Estimated by a model fitted to DFT

ML-r2SCAN+rVV10 predicts that I41md NbAs(001) on P63/mmc PtSn(10-10) has a work of separation of 3.08 J/m².